Machine-learning estimates, not calculations

We ran ML-estimated hybrid DFT (HSE06) on an oxygen vacancy neighboring interstitial iron (V_O–Feᵢ) in monoclinic hafnia [P2₁/c, #14] (remark: shallow levels aren't counted) and found that its (2+/1+) level relative to the valence band maximum is 3.64 eV.
When substitutional sulfur on the silicon site neighboring substitutional tungsten on the silicon site (SSi–WSi) in 4H-silicon carbide [P6₃mc, #186] is calculated with surrogate hybrid DFT (HSE06) (remark: shallow levels aren't counted), the (4+/3+) level relative to the valence band maximum is 0.08 eV.
We ran estimated hybrid DFT (HSE06) on substitutional carbon on the aluminum site neighboring substitutional molybdenum on the aluminum site (CAl–MoAl) in alpha-aluminum oxide [R-3c, #167] and found that its pair binding energy for neutral defects (> 0 is attractive) is 1.63 eV.